{"formula": "Si0.95Hf0.05O0.211N1.193 glass", "xc": "ML-r²SCAN", "remark": "a learned potential made the glass", "static relative permittivity εr": 8.6}